## amorphous Sb49Te18S33 (at.%)
ML-r2SCAN+rVV10 results
remark: a learned potential made the glass
formation energy: -0.07 eV/atom

## amorphous Zn67Ga19As8Ge6 oxide
ML-r2SCAN+rVV10 results
remark: a learned potential made the glass
formation energy: -1.70 eV/atom

## amorphous Zr37In6Sb57 (at.%)
ML-r2SCAN+rVV10 results
remark: a learned potential made the glass
formation energy: -0.38 eV/atom

## amorphous Al2O3–SiO2–CaO (69.5 mol% Al2O3, 25.4 mol% SiO2, 5.1 mol% CaO)
ML-r2SCAN+rVV10 results
remark: a learned potential made the glass
formation energy: -3.18 eV/atom

## amorphous S66Hf34 oxide
ML-r2SCAN+rVV10 results
remark: a learned potential made the glass
formation energy: -2.44 eV/atom

## amorphous Ge31Se60Ga9
ML-r2SCAN+rVV10 results
remark: a learned potential made the glass
formation energy: -0.28 eV/atom

## amorphous W73Al2Si25 (at.%)
ML-DFT (r2SCAN) results
remark: a learned potential made the glass
formation energy: 0.20 eV/atom

## amorphous SiO2–Ta2O5–SrO (53.2 mol% SiO2, 26.6 mol% Ta2O5, 20.3 mol% SrO)
ML-r2SCAN+rVV10 results
remark: a learned potential made the glass
formation energy: -3.07 eV/atom

## amorphous Nb81N19
ML-DFT (r2SCAN) results
remark: a learned potential made the glass
formation energy: -0.33 eV/atom

## amorphous TiO2–La2O3 (82.4 mol% TiO2, 17.6 mol% La2O3)
ML-r2SCAN+rVV10 results
remark: a learned potential made the glass
formation energy: -3.51 eV/atom

## amorphous H9Si91 (density 2.639 g/cm³)
ML-r2SCAN+rVV10 results
remark: a learned potential made the glass
formation energy: 0.28 eV/atom

## amorphous In2O3–SiO2–SnO2 (25 mol% In2O3, 42.5 mol% SiO2, 32.5 mol% SnO2)
ML-r2SCAN+rVV10 results
remark: a learned potential made the glass
formation energy: -2.18 eV/atom

## amorphous Bi2O3–ZrO2 (43.9 mol% Bi2O3, 56.1 mol% ZrO2)
ML-r2SCAN+rVV10 results
remark: a learned potential made the glass
formation energy: -2.32 eV/atom

## amorphous Ni50Ru26Zr10P14 (at.%)
ML-DFT (r2SCAN) results
remark: a learned potential made the glass
formation energy: -0.23 eV/atom

## amorphous Zn31Ta25Zr23Si21 oxide
ML-r2SCAN+rVV10 results
remark: a learned potential made the glass
formation energy: -2.84 eV/atom

## amorphous Al2O3-Y2O3 (molar ratio 84:16)
ML-r2SCAN+rVV10 results
remark: a learned potential made the glass
formation energy: -3.34 eV/atom

## amorphous HfO2–La2O3–SiO2–Ta2O5 (65.9 mol% HfO2, 12.4 mol% La2O3, 16.5 mol% SiO2, 5.3 mol% Ta2O5)
ML-r2SCAN+rVV10 results
remark: a learned potential made the glass
formation energy: -3.59 eV/atom

## amorphous SiO2–Al2O3–Y2O3 (71 mol% SiO2, 25.8 mol% Al2O3, 3.2 mol% Y2O3)
ML-r2SCAN+rVV10 results
remark: a learned potential made the glass
formation energy: -3.08 eV/atom

## amorphous Zr0.51La0.49O0.88N0.59
ML-r2SCAN+rVV10 results
remark: a learned potential made the glass
formation energy: -2.83 eV/atom

## amorphous Co54Nb10B36 (at.%)
ML-DFT (r2SCAN) results
remark: a learned potential made the glass
formation energy: -0.11 eV/atom

## amorphous ZnO–SiO2–SnO2 (60 mol% ZnO, 26 mol% SiO2, 14 mol% SnO2)
ML-r2SCAN+rVV10 results
remark: a learned potential made the glass
formation energy: -2.05 eV/atom

## amorphous SiO2–B2O3–Nb2O5 (74.2 mol% SiO2, 18.9 mol% B2O3, 6.9 mol% Nb2O5)
ML-r2SCAN+rVV10 results
remark: a learned potential made the glass
formation energy: -2.83 eV/atom

## amorphous Si33As25Te42 (at.%)
ML-r2SCAN+rVV10 results
remark: a learned potential made the glass
formation energy: 0.06 eV/atom

## amorphous Cu69P19Ca12 oxide
ML-r2SCAN+rVV10 results
remark: a learned potential made the glass
formation energy: -1.83 eV/atom